Approximate values from a learned model (not first-principles results)

Q: What does ML-HSE06 give for monoclinic CaLaAgHgO<sub>4</sub> in P2/c, #13?
A: The reflectance in the transparent region below the gap is 0.110.